Output of a DFT surrogate for materials that may not exist.

ML-r2SCAN meta-GGA run on orthorhombic Pt3Si(170) slab (Cmcm, orthorhombic) finished: tensile surface stress averaged over directions = 3.31 N/m